Estimated by a model fitted to DFT

| compound | method | remark | result |
|---|---|---|---|
| trigonal TiSe2 (0001) grown on hexagonal PdTe (0001) | estimated r2SCAN+rVV10 | - | separation work 0.81 J m-2 |
| hexagonal Re (10-10) grown on trigonal CaMg2Sb2 (0001) | estimated r2SCAN+rVV10 | this method failed a lab check: work of separation | separation work 1.96 J m-2 |
| orthorhombic Ru5Si3 (110) grown on cubic CuBr (110) | estimated r2SCAN+rVV10 | this method failed a lab check: work of separation | separation work 1.75 J m-2 |
| TiAl-terminated Ti3AlC (001) with a TiN (001) overlayer | estimated r2SCAN+rVV10 | this method has passed no lab check, and failed one on pairs that react | ideal work of separation (W_sep) 1.75 J m-2 |
| P6222 NbGe2(10-10) on I-42d CuInSe2(110) | estimated r2SCAN+rVV10 | this method failed a lab check: work of separation | separation work 1.38 J m-2 |
| fcc Au (110) grown on tetragonal LaOBr (001) | estimated r2SCAN+rVV10 | this method failed a lab check: work of separation | separation work 0.45 J m-2 |
| tetragonal Mo3B2 (110) grown on cubic AlP (110) | estimated r2SCAN+rVV10 | this method failed a lab check: work of separation | separation work 3.08 J m-2 |
| cubic LuRh2 (100) grown on zinc-blende ZnTe (100) | estimated r2SCAN+rVV10 | this method failed a lab check: work of separation | separation work 1.88 J m-2 |
| tetragonal MnAl (001) grown on tetragonal Mn2Au (001) | estimated r2SCAN+rVV10 | - | separation work 3.77 J m-2 |
| P63/mmc Nb2AlC(0001) on Fm-3m YH2(111) | estimated r2SCAN+rVV10 | - | separation work 2.43 J m-2 |
| P-3m1 SiTe2(01-11) on Cmcm CaAg(010) | estimated r2SCAN+rVV10 | - | separation work 1.71 J m-2 |
| cubic BaNbO3 (110) grown on tetragonal PbTiO3 (100) | estimated r2SCAN+rVV10 | this method failed a lab check: work of separation | separation work 2.15 J m-2 |
| fcc Cu (100) grown on monoclinic Ta6S (100) | estimated r2SCAN+rVV10 | - | separation work 3.25 J m-2 |
| P6/mmm VB2(10-12) on Fm-3m RbH(110) | estimated r2SCAN+rVV10 | this method failed a lab check: work of separation | separation work 1.54 J m-2 |
| cubic LaTe (100) grown on hexagonal YB2 (10-11) | estimated r2SCAN+rVV10 | - | separation work 1.2 J m-2 |
| D03 Fe3Al (110) grown on cubic TlBr (110) | estimated r2SCAN+rVV10 | this method failed a lab check: work of separation | separation work 0.94 J m-2 |
| pyrite-type PdAs2 (111) grown on trigonal GaPO4 (0001) | estimated r2SCAN+rVV10 | this method failed a lab check: work of separation | separation work 1.52 J m-2 |
| tetragonal Sn (110) grown on rhombohedral Al4C3 (0001) | estimated r2SCAN+rVV10 | this method failed a lab check: work of separation | separation work 0.59 J m-2 |
| cubic LaZn (110) grown on monoclinic ZrSe3 (001) | estimated r2SCAN+rVV10 | this method failed a lab check: work of separation | separation work 2.03 J m-2 |
| C40 NbGe2 (0001) grown on WC-type MoP (10-11) | estimated r2SCAN+rVV10 | - | separation work 3.79 J m-2 |
| hexagonal LaCu2 (10-11) grown on cubic ScPt (111) | estimated r2SCAN+rVV10 | - | separation work 2.64 J m-2 |
| bcc Li (100) grown on monoclinic Y2Si2O7 (110) | estimated r2SCAN+rVV10 | this method failed a lab check: work of separation | separation work 1.05 J m-2 |
| cubic Co2MnSi (111) grown on cubic ScAl3 (111) | estimated r2SCAN+rVV10 | - | separation work 3.73 J m-2 |
| cubic Rb2PbCl6 (100) grown on rock-salt NdN (100) | estimated r2SCAN+rVV10 | - | separation work 1.12 J m-2 |
| orthorhombic LaYO3 (001) grown on α-Ge3N4 (10-10) | estimated r2SCAN+rVV10 | - | separation work 2.18 J m-2 |
| ZrSi2-type HfGe2 (010) grown on cubic SrMg (100) | estimated r2SCAN+rVV10 | - | separation work 2.02 J m-2 |
| orthorhombic MoP2 (111) grown on hexagonal VB2 (10-11) | estimated r2SCAN+rVV10 | - | separation work 2.72 J m-2 |
| body-centered tetragonal In (110) grown on cubic CsH (100) | estimated r2SCAN+rVV10 | this method failed a lab check: work of separation | separation work 0.5 J m-2 |
| orthorhombic Pb3O4 (110) grown on hexagonal SrIn2P2 (0001) | estimated r2SCAN+rVV10 | - | separation work 1.28 J m-2 |
| P42/nmc HfO2(001) on Pnma SrZrO3(010) | estimated r2SCAN+rVV10 | - | separation work 1.73 J m-2 |
| F-43m ZnTe(110) on Pnma YF3(010) | estimated r2SCAN+rVV10 | - | separation work 0.34 J m-2 |
| L10 MnPt (001) grown on cubic TiN (100) | estimated r2SCAN+rVV10 | - | separation work 2.35 J m-2 |